Estimated by a model fitted to DFT

| formula | space group | case | method | remark | result |
|---|---|---|---|---|---|
| ZnSe | F-43m | P migration by the vacancy mechanism, zinc-blende, on Zn's site, paired with a vacancy of Zn, charge +1 | ML-estimated r2SCAN | - | rate-limiting migration barrier 2.31 eV |
| monoclinic ZrO2 | P21/c | Ba_Zr-Se_O complex | ML-HSE06 | - | binding energy (attraction positive) for Ba_Zr(-2) + Se_O(0) → Ba_Zr–Se_O(-2) 0.55 eV |
| β-Si3N4 | - | Te substituting for N beside a P_Si substitution | ML-estimated HSE06 | - | reaction energy gain for P_Si(+1) + Te_N(+1) → P_Si–Te_N(+2) -0.35 eV |
| diamond | - | Ca on C's site next to interstitial O | ML-HSE06 | shallow levels aren't counted | location of ε(+1/0) above the valence band edge 1.29 eV |